Estimates, from a fitted model

The room-temperature ML-estimated bulk modulus of Ho2Zr2O7 comes to 150 gigapascals. The room-temperature ML-estimated bulk modulus of PbI4 comes to 9 gigapascals. The room-temperature ML-estimated bulk modulus of GdAl4Fe comes to 90 gigapascals. The room-temperature ML-estimated bulk modulus of Ni2Se3S8 comes to 23 gigapascals.